Q: What does ML-r2SCAN+rVV10 give for a cubic FeRh(111)/hexagonal Ti<sub>3</sub>SiC<sub>2</sub>(0001) stack (remark: this method failed a lab check)?
A: The work of separation is 4.88 J/m².